# Learned estimates of DFT results for real and hypothetical materials (not calculations)

ML-r²SCAN+rVV10 with HSE06 band edges run on Fm-3m BaTe(100) on F-43m CuI(110) finished: valence offset (film less substrate) = -0.11 eV